{"formula": "FeB-type HfSi(111)/Pt₃Sn(111) interface", "xc": "ML-r²SCAN+rVV10", "remark": "this method failed a lab check", "separation work [J m-2]": 3.5}